Estimated by a model fitted to DFT

alpha-quartz silicon(IV) oxide, Nb-F pair (Nb_Si–F_i) / ML-HSE06 / pair binding energy (energy released on pairing) for Nb_Si⁰ + F_i⁻ → (Nb_Si–F_i)⁻ 0.81 eV